Neural-network predictions (not first-principles results)

Task: estimate the ML-r2SCAN with HSE06 band edges result for the GaN(000-1)–LaRh2 interface (remark: this method failed a lab check).
Answer: Schottky barrier to the conduction band 1.10 eV

Task: estimate the ML-r2SCAN with HSE06 band edges result for the Si(001)–Hf5Sn3 interface, with interfacial Se (remark: this method failed a lab check).
Answer: Schottky barrier to the conduction band 0.28 eV

Task: estimate the ML-r2SCAN with HSE06 band edges result for ZrNi3 on InGaP2(110) (remark: this method failed a lab check).
Answer: Schottky barrier to the conduction band 0.75 eV

Q: What does ML-r2SCAN with HSE06 band edges give for Ca2In on Si(001) (remark: this method failed a lab check)?
A: The Schottky barrier to the conduction band is 0.22 eV.

Q: What does ML-r2SCAN with HSE06 band edges give for the H-terminated diamond(111)–HfIr3 interface (remark: this method failed a lab check)?
A: The Schottky barrier to the conduction band is 4.56 eV.

Task: estimate the ML-r2SCAN with HSE06 band edges result for the Ge(001)–Ir2P interface (remark: this method failed a lab check).
Answer: Schottky barrier to the conduction band 0.56 eV

Task: estimate the ML-r2SCAN with HSE06 band edges result for the 6H-SiC(000-1)–Ag3In interface (remark: this method failed a lab check).
Answer: Schottky barrier to the conduction band 2.53 eV

Task: estimate the ML-r2SCAN with HSE06 band edges result for the SiGe(110)–VNi2Ga interface (remark: this method failed a lab check).
Answer: Schottky barrier to the conduction band 0.60 eV

Q: What does ML-r2SCAN with HSE06 band edges give for the AlN(0001)–YTe interface (remark: this method failed a lab check)?
A: The Schottky barrier to the conduction band is 1.15 eV.

Task: estimate the ML-r2SCAN with HSE06 band edges result for the In2AsP(001)–ScRh interface (remark: this method failed a lab check).
Answer: Schottky barrier to the conduction band -0.22 eV

Q: What does ML-r2SCAN with HSE06 band edges give for Pt3Sn on diamond(111) (remark: this method failed a lab check)?
A: The Schottky barrier to the conduction band is 4.24 eV.

Q: What does ML-r2SCAN with HSE06 band edges give for the AlGaAs2(001)–MgEr interface (remark: this method failed a lab check; 4f levels left out)?
A: The Schottky barrier to the conduction band is 0.52 eV.